Ir(111) on ZnWO4(010) (wolframite structure) by ML-r2SCAN+rVV10 with HSE06 band edges → electron barrier 0.87 eV
Cu(001) on MgO(110) (rock salt structure) by ML-r2SCAN+rVV10 with HSE06 band edges → electron barrier 3.09 eV
Zn(0001) on ZnWO4(010) (wolframite structure) by ML-r2SCAN+rVV10 with HSE06 band edges → electron barrier 0.51 eV
Au(001)–KMgF3(110) interface by ML-r2SCAN+rVV10 with HSE06 band edges → electron barrier 4.15 eV
NiAl(110)–LiYF4(112) interface by ML-r2SCAN+rVV10 with HSE06 band edges → electron barrier 3.82 eV
Rh(001)–YTaO4(−111) interface by ML-r2SCAN+rVV10 with HSE06 band edges → electron barrier 2.27 eV
Pt3Sn(111) on PbF2(110) (fluorite structure) by ML-r2SCAN+rVV10 with HSE06 band edges → electron barrier 2.92 eV
Pd(111)–MgGa2O4(001) interface by ML-r2SCAN+rVV10 with HSE06 band edges → electron barrier 2.13 eV